Estimated by a model fitted to DFT

GaAs in F-43m, +2 state of mobile interstitial Ni, zinc-blende | estimated r2SCAN | migration barrier 0.64 eV